Ba0.36P0.38O0.09H0.17 glass (density 2.064 g/cm³) by ML-r²SCAN+rVV10 (remark: a learned potential made the glass) => ΔEf -1.19 eV atom⁻¹
Ti0.45Hf0.33La0.22O1.89 glass by ML-r²SCAN+rVV10 (remark: a learned potential made the glass) => ΔEf -3.59 eV atom⁻¹
Si0.84O0.07H0.09 glass (density 2.402 g/cm³) by ML-r²SCAN+rVV10 (remark: a learned potential made the glass) => ΔEf -0.04 eV atom⁻¹
Y0.56In0.3Ge0.14O1.57 glass by ML-r²SCAN+rVV10 (remark: a learned potential made the glass) => ΔEf -2.92 eV atom⁻¹
In0.79La0.21O1.5 glass by ML-r²SCAN+rVV10 (remark: a learned potential made the glass) => ΔEf -2.19 eV atom⁻¹
amorphous Si60Mo40 oxide by ML-r²SCAN+rVV10 (remark: a learned potential made the glass) => ΔEf -2.64 eV atom⁻¹
H-B glass (28 at.% B, balance H, density 2.145 g/cm³) by ML-r²SCAN+rVV10 (remark: a learned potential made the glass) => ΔEf -0.24 eV atom⁻¹
amorphous Co72Y21W7 by ML-r2SCAN (remark: a learned potential made the glass) => ΔEf 0.09 eV atom⁻¹
amorphous W43N31Bi26 oxide by ML-r²SCAN+rVV10 (remark: a learned potential made the glass) => ΔEf -1.90 eV atom⁻¹
Nb0.42In0.23Ba0.19Ge0.16O1.905 glass by ML-r²SCAN+rVV10 (remark: a learned potential made the glass) => ΔEf -2.58 eV atom⁻¹
Si0.53B0.37P0.1O1.865 glass by ML-r²SCAN+rVV10 (remark: a learned potential made the glass) => ΔEf -2.74 eV atom⁻¹
Al0.55P0.45 glass (density 3.434 g/cm³) by ML-r²SCAN+rVV10 (remark: a learned potential made the glass) => ΔEf -0.17 eV atom⁻¹
Al0.4Si0.32Mg0.25B0.03O1.535 glass by ML-r²SCAN+rVV10 (remark: a learned potential made the glass) => ΔEf -3.06 eV atom⁻¹
Al0.6Si0.08C0.1H0.22 glass (density 1.914 g/cm³) by ML-r²SCAN+rVV10 (remark: a learned potential made the glass) => ΔEf 0.08 eV atom⁻¹
amorphous Si97Al3 oxynitride with 64% N by ML-r²SCAN+rVV10 (remark: a learned potential made the glass) => ΔEf -1.65 eV atom⁻¹
Ge0.93Nb0.07O2.035 glass by ML-r²SCAN+rVV10 (remark: a learned potential made the glass) => ΔEf -1.80 eV atom⁻¹